crystal & space group & functional & result \\
\hline
VMn4Au & Pmmm & ML-r2SCAN & ρ × λ (worst axis) 25.3 ×10⁻¹⁶ Ω m² \\
La2CaPd2AgIn3 & Amm2 & ML-r2SCAN & Pugh's ratio B/G 2.76 \\
Sr$_{2}$CdSbP & P2$_{1}$/m, No. 11 & ML-r²SCAN+rVV10 & crystallographic density D$_{x}$ 4.65 g/cm³ \\
Tl$_{2}$PdRuF$_{8}$ & P$\bar{1}$, No. 2 & ML-r2SCAN & valence-band separation E$_{v1}$ − E$_{v2}$ within the VBM spin channel 0.256 eV \\
BaRh$_{11}$Ga & C2/m, No. 12 & ML-r2SCAN & hyperbolic window width 0.000 eV \\
SrCo$_{2}$Al$_{9}$ & P6/mmm, No. 191 & ML-r2SCAN & lowest plasmon frequency 15.0 eV \\
Y$_{3}$MoZr$_{6}$ & R$\bar{3}$, No. 148 & ML-r²SCAN+U & bulk modulus (K) 74 GPa \\
Sc$_{5}$PtCu$_{4}$ & P4/mmm, No. 123 & ML-r2SCAN & density of states at the Fermi level 0.61 per eV per atom \\
Rb$_{3}$Sb$_{2}$Br$_{9}$ & P2$_{1}$/c, No. 14 & ML-r²SCAN+SOC & r2SCAN-calculated gap including spin-orbit effects 2.18 eV \\
Lu$_{2}$Al$_{2}$Ge$_{2}$C & I4/mmm, No. 139 & ML-r2SCAN & average speed of sound 3.45 km s⁻¹ \\
Ru3Al & P63/mmc & ML-r2SCAN & Debye temperature (Θ$_{D}$) 420 K \\
Sc$_{2}$V$_{3}$Ga & R$\bar{3}$m, No. 166 & ML-r2SCAN & saturation magnetisation μ_0M_s 0.024 T \\